A fitted model's guesses (not calculations).

When orthorhombic Dy3BiS2 (Immm, orthorhombic) is calculated with ML-r²SCAN, the bulk elastic modulus is 81 GPa.
We ran ML-r2SCAN+rVV10 on orthorhombic NH4I3 (Pnma, orthorhombic) and found that its bulk elastic modulus is 12.7 GPa.
When monoclinic Bi2Ca14Th2O21 (C2/m, monoclinic) is calculated with ML-r2SCAN+U, the bulk elastic modulus is 107 GPa.
When RbLiMgCl4 (Pnma) is calculated with ML-r²SCAN, the bulk elastic modulus is 16.4 GPa.
When UNiZn (P-62m) is calculated with ML-r²SCAN, the bulk elastic modulus is 110 GPa.
When tetragonal IrPd2Al2Pb (P4/nmm, tetragonal) is calculated with ML-r²SCAN, the bulk elastic modulus is 87 GPa.
We ran ML-r2SCAN+D4 on hexagonal selenium monosulfide (SeS) (P63/mmc, hexagonal) and found that its bulk elastic modulus is 19.3 GPa.
We ran ML-r²SCAN on tetragonal Zr3W2N3 (P4/nmm, tetragonal) and found that its bulk elastic modulus is 273 GPa.
When cubic Ag3Te4PdW31 (Fd-3m, cubic) is calculated with ML-r2SCAN+rVV10, the bulk elastic modulus is 205 GPa.
When orthorhombic ScSbO4 (Pnc2, orthorhombic) is calculated with ML-r²SCAN, the bulk elastic modulus is 184 GPa.
When Zr3Pt4Zn (P4/mmm) is calculated with ML-LDA, the bulk elastic modulus is 204 GPa.
We ran ML-GGA-PBEsol on orthorhombic Ba3YTe4 (Cmmm, orthorhombic) and found that its bulk elastic modulus is 38.7 GPa.